Crystal & Space group & Functional & Work function [eV] \\
\hline
monoclinic Zr$_4$ON$_4$(31$\bar{2}$) surface & No. 12 & ML-r2SCAN & 2.36 \\